Machine-learning estimates, not calculations

According to ML-DFT-HSE06, the Fe–K complex (Fe$_\text{i}$–K$_\text{Y}$) in C-type Y$_{2}$O$_{3}$ has a binding energy (positive if they attract) (Fermi level at the conduction band's bottom) of 0.15 eV.